Estimates, from a fitted model

For each compound: ML-estimated highest phonon frequency [cm⁻¹]; ML-estimated formation energy [eV per atom]
PtW₃C 578 -0.10
CuCaSb₂ 189 -0.57
Fe₄Ga₂O₉ 717 -1.88
Rb2TeS3 [P21/c] 386 -0.83
Al0.9Sn0.1 305 -0.03
Sr3CaGa4WO13 885 -2.71
GeSbSe₃ 320 -0.29
TiB₁₂ 1068 -0.23
Ca₂CdWO₆ 809 -2.63
Na2La2Ti3ZnO11 854 -3.12
In₀.₄Al₀.₆As 368 -0.47
orthorhombic Sr₄SiO₈ [Pmc2₁] 958 -2.89
AgS₄N₃ 1188 0.47
Sr2Sn6BF19 761 -2.84
Na₂Ru₃O₂ 579 -0.75
Eu₃AlP₃ 359 -1.34
hexagonal F₂ [P6₃/mmc] 1116 -0.22
Hf₃TaO 419 -1.19
Ca₁.₉Ba₀.₁FeO₃F 682 -2.95
Li2Cd(WO4)2 909 -2.19
Te0.9S0.1 [P3221] 219 -0.01
RbGaH₄ 1821 -0.23
Sn₀.₉₂Hf₀.₀₈O₂ 793 -2.13
GaHg2Cl5 398 -1.04